formula & space group & system & theory & remark & result \\
\hline
TiSb$_2$ & I4/mcm & - & ML-DFT-r2SCAN & without LO-TO splitting & highest zone-center phonon 264 cm⁻¹ \\
MgGeSb$_3$Os & P3 & - & ML-DFT-r2SCAN & - & shear modulus 41.8 GPa \\
amorphous Si49Al36Ti15 oxide & - & - & ML-DFT-HSE06 & a learned potential made the glass & predicted gap with tail states 4.45 eV \\
BaInCrF$_6$ & Fdd2 & - & ML-r²SCAN+U and HSE06 & - & static dielectric constant 14.5 \\
Cu$_8$Zn$_4$Ge$_4$PTe$_{15}$ & Cm & - & ML-HSEsol & - & predicted band gap 0.00 eV \\
CuMg$_{22}$InMo$_8$N$_{32}$(40$\bar{3}$) surface & Cm & - & ML-DFT-r2SCAN & - & surface energy 1.31 J/m² \\
In$_2$Ga$_7$Te$_9$ & C2/m & $\mathrm{Zn_{In}}$ center & an ML model of the study of a defect (r²SCAN+rVV10, against HSE06's band edges) & further charges may be stable & defect's formation energy in mid-gap, under the growth that favours it 0.51 eV \\
Y$_3$Ni$_4$In$_7$ & C2/m & - & ML-DFT-r2SCAN & - & bulk modulus 91 GPa \\
Pd & - & barium dissolved at low concentration & ML-DFT-r2SCAN & - & heat of solution from its element 0.56 eV \\
a-Te$_{0.68}$Se$_{0.16}$Ga$_{0.13}$S$_{0.03}$ & - & - & ML-r²SCAN+D3 & a learned potential made the glass & predicted gap without tail states 0.95 eV \\
Cr$_3$S$_2$ & Aem2 & $\mathrm{S_{i}}$ migration, ion charge: -2, path: the easiest & ML-r²SCAN+rVV10 on a learned potential's paths & - & migration barrier 0.89 eV \\
HfGeO$_4$(112) with a Ba(110) overlayer & - & - & ML-r²SCAN+rVV10 & this method failed a lab check & work of separation 2.29 J/m² \\